Surrogate-model predictions

[ML-r²SCAN+rVV10] pyrochlore Bi₂Ir₂O₇(110) on monoclinic ZrS₃(001) (remark: this method failed a lab check: work of separation): work of separation W_sep = 0.99 J/m^2
[ML-r²SCAN+rVV10] rhombohedral In₆WO₁₂(12-3-1) on cubic Ar(111): work of separation W_sep = 0.18 J/m^2
[ML-r²SCAN+rVV10] anti-Ruddlesden–Popper Ca₄Bi₂O(001) on cubic BaSe(100): work of separation W_sep = 0.96 J/m^2
[ML-r²SCAN+rVV10] hexagonal Nb₂GaC(0001) on cubic NbC(100): work of separation W_sep = 4.09 J/m^2
[ML-r²SCAN+rVV10] Be(0001) in contact with Nb₂C(01−11) (anti-CdI2 structure) (remark: this method has passed no lab check, and failed one on pairs that react): work of separation W_sep = 3.62 J/m^2
[ML-r²SCAN+rVV10] Ga(010) in contact with MoSi₂(001) (molybdenum disilicide structure) (remark: this method has passed no lab check, and failed one on pairs that react): work of separation W_sep = 2.15 J/m^2
[ML-r²SCAN+rVV10] Pm-3m FeRh(100) on P6/mmm YB2(11-20): work of separation W_sep = 3.55 J/m^2
[ML-r²SCAN+rVV10] I4/mcm Nb5Ge3(101) on I4/m Ti5Te4(100): work of separation W_sep = 1.64 J/m^2
[ML-r²SCAN+rVV10] rhombohedral ZnTiO₃(0001) on orthorhombic SrCaGe(100): work of separation W_sep = 2.16 J/m^2
[ML-r²SCAN+rVV10] antifluorite K₂Te(110) on monoclinic HfS₃(001): work of separation W_sep = 0.25 J/m^2
[ML-r²SCAN+rVV10] fluorite-type PtIn₂(110) on cubic YZn(100): work of separation W_sep = 2.5 J/m^2
[ML-r²SCAN+rVV10] cubic CoGa(111) on CsCl-type TbZn(110): work of separation W_sep = 3.55 J/m^2
[ML-r²SCAN+rVV10] cubic FeRh(100) on trigonal La₂O₃(01-11) (remark: this method failed a lab check: work of separation): work of separation W_sep = 1.83 J/m^2
[ML-r²SCAN+rVV10] antiperovskite Ti₃AlN(111) on SiO₂(101) [I-42d] (remark: this method failed a lab check: work of separation): work of separation W_sep = 2.73 J/m^2
[ML-r²SCAN+rVV10] FeB-type ZrGe(001) on cubic Co₂MnSi(111): work of separation W_sep = 4.05 J/m^2
[ML-r²SCAN+rVV10] Zr(0001) in contact with BeO(11−20) (wurtzite structure) (remark: this method failed a lab check: a work of adhesion's change between two substrates): work of separation W_sep = 1.32 J/m^2
[ML-r²SCAN+rVV10] cubic Mo₃Si(110) on orthorhombic AuSn₄(110): work of separation W_sep = 3.45 J/m^2
[ML-r²SCAN+rVV10] cubic Mo₃Si(110) on cubic Lu₂O₃(110) (remark: this method failed a lab check: work of separation): work of separation W_sep = 2.24 J/m^2
[ML-r²SCAN+rVV10] hexagonal Nb₂GaC(0001) on cubic ErSb(100): work of separation W_sep = 2.68 J/m^2
[ML-r²SCAN+rVV10] I4/m Nb5Se4(100) on P63/mmc Mg(10-10): work of separation W_sep = 0.63 J/m^2
[ML-r²SCAN+rVV10] Cmcm TaB(010) on Pbcn Mo2C(010): work of separation W_sep = 5.33 J/m^2
[ML-r²SCAN+rVV10] trigonal CaMg₂As₂(0001) on trigonal MgCl₂(0001): work of separation W_sep = 0.24 J/m^2
[ML-r²SCAN+rVV10] hexagonal Ta₂GaC(0001) on orthorhombic Nb₅B₆(010): work of separation W_sep = 4.87 J/m^2
[ML-r²SCAN+rVV10] fcc Ni(111) on monoclinic CuAl(11-2): work of separation W_sep = 3.71 J/m^2